Neural-network predictions (not calculations)

Task: estimate the ML-r2SCAN result for the neutral Vac(O) defect in VAs2O4 (space group P4_2/mbc, no. 135) (O-rich).
Answer: formation energy 3.85 eV

Task: estimate the ML-r2SCAN+rVV10 result for a neutral S vacancy in LaAg5S4 (space group C2/m) (S-rich).
Answer: formation energy 1.71 eV

Task: estimate the ML-r2SCAN result for a neutral S vacancy in ScS (space group Fm-3m) (S-rich).
Answer: formation energy 4.31 eV

Task: estimate the ML-r2SCAN result for the neutral V(N) defect in CeHfZr2N4 (space group R3m, no. 160) (N-rich).
Answer: formation energy 3.76 eV

Q: What does ML-r2SCAN+rVV10 give for the neutral V(In) defect in InAlSb2 (space group R3m, no. 160) (In-rich)?
A: The formation energy is 2.57 eV.

Task: estimate the ML-r2SCAN result for the neutral V(Rh) defect in Rh4PdB2 (space group Ima2, no. 46) (Rh-rich).
Answer: formation energy 1.34 eV

Task: estimate the ML-r2SCAN result for the neutral V(Ir) defect in La3Ir (space group P6_3/mmc, no. 194) (Ir-rich).
Answer: formation energy 2.44 eV

Task: estimate the ML-r2SCAN+rVV10 result for a neutral P vacancy in Rb2SnP2 (space group Ibam) (P-rich).
Answer: formation energy 1.74 eV

Task: estimate the ML-r2SCAN result for the neutral Vac(V) defect in V2BeC2 (space group P422, no. 89) (V-rich).
Answer: formation energy 4.44 eV

Q: What does ML-r2SCAN give for the neutral V(Pr) defect in Pr2MgGe2 (space group P4/mbm, no. 127) (Pr-rich)?
A: The formation energy is 3.81 eV.

Q: What does ML-r2SCAN+U give for the neutral Vac(O) defect in RaCo3V2O8(OH)2 (space group R-3m, no. 166) (O-rich)?
A: The formation energy is 4.37 eV.

Q: What does ML-r2SCAN give for the neutral V(B) defect in Mg2B (space group Pnnm, no. 58) (B-rich)?
A: The formation energy is 1.58 eV.

Task: estimate the ML-r2SCAN result for a neutral O vacancy in Pb3P6O6N8 (space group P-3) (O-rich).
Answer: formation energy 3.83 eV

Task: estimate the ML-r2SCAN result for the neutral V(Mo) defect in HfScSi2Mo2 (space group R-3m, no. 166) (Mo-rich).
Answer: formation energy 1.99 eV

Q: What does ML-r2SCAN give for a neutral O vacancy in Sr2CuAgO6 (space group I4/m) (O-rich)?
A: The formation energy is 0.11 eV.

Q: What does ML-PBEsol give for the neutral V(Co) defect in Zr2CoAg (space group P4/mmm, no. 123) (Co-rich)?
A: The formation energy is 1.70 eV.